Estimates from a network trained on simulations for possibly hypothetical materials (not calculations):

ML-HSE06 run on BiYTe3 in Pmmn, orthorhombic finished: estimated Eg^dir = 1.39 eV
ML-r2SCAN+rVV10 run on FrRbH2 in P4/mmm finished: estimated Eg^dir = 2.20 eV